At the ML-r²SCAN+rVV10 level, ordered Mg0.5Zn0.5Te0.5S0.5 [R3m] shows a lattice vibrational free energy at 100 K of 29.6 meV atom⁻¹. At the ML-r²SCAN+rVV10 level, GdPS4 [I4_1/acd] shows a lattice vibrational free energy at 100 K of 42.9 meV atom⁻¹.